Estimates, from a fitted model

For each compound: ML-estimated band gap [electronvolts]; ML-estimated atomic volume [Å³]; ML-estimated shear modulus [GPa]; ML-estimated thermal conductivity [W/(m K)]; ML-estimated point of fusion [kelvins]
Te₂As₂S: 0.89 26 20.4 1.0 682
Ba₄PbO₆: 2.24 18.7 34.2 1.1 1770
Zn₂TeS: 2.54 24 28.5 5.2 1548
Li₃RbS₂: 4.19 19.9 21.3 3.0 1252
Ge0.14TeSn0.86: 0.28 31 18.9 1.4 921
Sr₂YInSe₅: 2.36 28 22.9 0.9 1462
RbBe₂InSe₄: 2.79 25 18.7 1.5 1277
Sn₂SbSe₀.₃S₁.₇I₃: 1.57 33 10.1 0.49 676
AgBiEuSe₃: 0.93 27 19.8 0.55 1173
CsAuI₂.₄Cl₀.₆: 1.21 40 6.6 0.48 723
Lu0.7Yb1.3SeO2: 2.42 16.4 47.1 3.4 2013
Ag₃Sb₀.₃As₀.₇S₃: 1.98 21 7.6 0.27 749
Al₂TeO₆: 4.95 9.5 149 28 1813
F: 6.13 15.2 3.52 2.3 78.0
RbAgCl₂: 4.09 27 8.0 0.57 709
Au₀.₀₁Mn₀.₉₉NaP: 0.95 19.1 28.1 5.8 1296